Predictions of a model fitted to DFT for materials that may not exist:

ML-r2SCAN+rVV10 gives 1L GeSe/Ta (111) an unrelaxed work of separation W_sep of 5.66 J/m².

ML-r2SCAN predicts that Zn5Ni20Ge4 (P-1) has a bulk modulus B0 of 189 GPa.

ML-r2SCAN+rVV10 with HSE06 band edges gives a Rb2HgO2 (001) [I4/mmm]/SrHfO3 (101) [Pnma] stack, lattice match 2 a valence band discontinuity ΔEv (positive if higher in the film) of -0.64 eV.

ML-r2SCAN+rVV10 predicts that the (01-15) surface of Cr3RhTe8 (R-3m) has an electron work function of 5.09 eV.